crystal  functional  conduction band step from As2Te3 to CoAsS [eV]
Pca21 CoAsS(100) on C2/m As2Te3(001)  ML-r2SCAN+rVV10 with HSE06 band edges  0.4